{"formula": "FrCoGeOSe2", "sg": "C2/m", "xc": "ML-r2SCAN+rVV10", "CBM effective mass [m0]": 4.5}
{"formula": "cubic bismuth osmium oxide (Bi12OsO20)", "sg": "I23", "xc": "ML-hybrid DFT (HSE06)", "predicted VBM–CBM gap [eV]": 1.48}
{"formula": "(211) tetragonal Mg2AgBS4 surface", "sg": "I-4", "xc": "ML-DFT (r2SCAN)", "valence band maximum below the vacuum level [eV]": 5.75}
{"formula": "1L-GeS/Ni(100) interface", "xc": "ML-r2SCAN+rVV10 with HSE06 band edges", "remark": "this method failed a lab check", "electron barrier height [eV]": 0.88}
{"formula": "monoclinic cadmium indium gallium oxide (Cd10InGa3O16)", "sg": "P2/m", "case": "(001) face", "xc": "ML-DFT (r2SCAN)", "E_surf [J/m²]": 0.72}
{"formula": "Si0.625Ge0.3125Sn0.0625/Ge heterojunction, pseudomorphic on Ge(110)", "xc": "ML-HSE06 + SOC", "remark": "this method failed a lab check", "Ec(Ge) - Ec(Si0.625Ge0.3125Sn0.0625) [eV]": 0.18}
{"formula": "Cd2Ge2As3P", "sg": "C2", "case": "Ge vacancy", "xc": "ML-hybrid DFT (HSE06)", "remark": "further charges may be stable", "(0/+) donor level above the valence band [eV]": 0.22}
{"formula": "(100) orthorhombic intermetallic Sr2PtSn6 surface", "sg": "Amm2", "xc": "an ML model of the study of adsorption in HSE06+D4 (starting from r2SCAN's structures)", "CO adsorption energy (HSE06+D4) [eV]": -0.93}
{"formula": "cubic titanium tantalum nitride (Ti3TaN4)", "sg": "Pm-3m", "case": "pair of Ta_Ti and Ti_Ta antisite defects, charge: 0", "xc": "ML-DFT (r2SCAN)", "antisite pair formation energy (nearby sites) [eV]": -0.16}
{"formula": "PtGeO3", "sg": "P21/m", "xc": "ML-HSE06+D3", "E_form [eV per atom]": -1.09}
{"formula": "a-SiKMgOxNy (Si:K:Mg = 84:9:7, O:N = 31:69)", "xc": "ML-DFT (r2SCAN)", "remark": "a learned potential made the glass", "static relative permittivity": 7.9}
{"formula": "iridium containing dissolved gold at 900 kelvin", "xc": "ML-DFT (r2SCAN)", "Gibbs energy of GB segregation [eV]": -0.67}